At the ML-r²SCAN level, NaCoAlH$_{6}$ in P321 shows an arithmetic mean of the phonon frequencies of 824 1/cm.
At the ML-r2SCAN+rVV10 level, C9H12BrN3O4S in P-1 shows an energy separation to the next conduction band of 0.07 eV.
According to ML-r²SCAN, the (100) surface of La4SiSe4S4 in F-43m has a predicted surface gap of 1.77 eV.
According to ML-r²SCAN, Hf3Ni4Rh8Au in Cm has a formation energy with SOC of -0.50 eV atom⁻¹.